Be2Ni3Rb (space group #187); ML-r²SCAN; electrical resistivity at 300 K: 12.8 μΩ·cm